Predictions of a model fitted to DFT for possibly hypothetical materials (not first-principles results).

Q: What does ML-r2SCAN meta-GGA give for Na2Pd4RuSb3 (space group P-4m2)?
A: The interband contribution to ε_2 at 0.5 eV is 62.